Approximate values: calculated results with some random noise added.

For gallium occupying Ge or Si lattice sites at the interface of germanium on (110)-oriented silicon (1.59×10¹⁴ per cm²), we find the approximate r2SCAN meta-GGA segregation energy (from the interior of Ge) to be 0.11 eV.
Q: What is the approximate r2SCAN meta-GGA segregation energy (from the interior of GaAs) for interfacial Mn occupying Ga or In lattice sites in the In<sub>0.25</sub>Ga<sub>0.75</sub>As/GaAs(001) heterostructure (1.56×10¹⁴ per cm²)? A: about -0.23 eV.
The approximate HSE06 hybrid DFT data give the segregation energy (from the interior of Al0.25Ga0.75As) for nitrogen substituted for arsenic at the interface of Al<sub>0.25</sub>Ga<sub>0.75</sub>As grown on GaAs(001) (1.56×10¹⁴ per cm²) as about 0.0 eV.
The approximate r2SCAN meta-GGA number for the segregation energy (from the interior of Si) of Si<sub>0.5</sub>Ge<sub>0.5</sub> on (111) Si with P substitution for either Ge or Si at the interface (0.65×10¹⁴ per cm²) (remark: the alloy is an ordered stand-in) is 0.03 eV.
Result for Si in place of Al or Ga at the interface of AlN on GaN(0001) (2.85×10¹⁴ per cm²), approximate r2SCAN meta-GGA level, segregation energy (from the interior of AlN): about -0.5 eV.
The approximate HSE06 hybrid DFT data give the segregation energy (from the interior of Al0.25Ga0.75N) for interfacial Si occupying Al or Ga lattice sites in the Al<sub>0.25</sub>Ga<sub>0.75</sub>N/GaN(0001) heterostructure (2.85×10¹⁴ per cm²) as 0.00 eV.
For interfacial Mn occupying Al or Ga lattice sites in the Al<sub>0.5</sub>Ga<sub>0.5</sub>As/GaAs(001) heterostructure (1.56×10¹⁴ per cm²), approximate HSE06 hybrid DFT gives the segregation energy (from the interior of Al0.5Ga0.5As) as about -0.02 eV.
Based on approximate r2SCAN meta-GGA, the segregation energy (from the interior of Ge) for Cu in an interfacial interstitial site of the Ge-on-Si<sub>0.25</sub>Ge<sub>0.75</sub>(001) heterostructure (0.79×10¹⁴ per cm²) (remark: another sort of site lies lower; the alloy is an ordered stand-in) is estimated at about -0.1 eV.
